Approximate values: calculated results with some random noise added.

Going by approximate hybrid DFT (HSE06), the (5+/3+) CTL above the VBM for the carbon–silicon complex (CO–SiAl) in corundum (alumina) (remark: C_O–Si_Al(+5) has rearranged away from the named sites; C_O–Si_Al(+5) may not be converged; the host may rearrange around C_O–Si_Al(+5)) should be 1.96 eV.
Approximate hybrid DFT (HSE06) | the tungsten–hydrogen complex (W$_\text{Hf}$–H$_\text{i}$) in m-hafnium oxide (remark: some electrons of W_Hf–H_i(-2) may be the host's own) | (-/2-) CTL above the VBM | about 5.11 eV
Using approximate DFT (r2SCAN), we find that the (0/-) CTL above the VBM for the carbon–vacancy complex (CB–VB) in h-boron nitride is about 2.52 eV.
The (+/0) CTL above the VBM obtained with approximate DFT (r2SCAN) for the fluorine–yttrium complex (FO–YGe) in alpha-quartz germanium dioxide is 0.72 eV.
Within the approximate DFT (r2SCAN) approximation, the (+/-) CTL above the VBM for a tin-on-aluminum substitution (SnAl) in alpha-alumina (R$\bar{3}$c) takes the value 5.15 eV.
Result for the lithium–vacancy complex (LiAl–VN) in wurtzite aluminum nitride, approximate hybrid DFT (HSE06) level, (0/-) CTL above the VBM: about 2.30 eV.
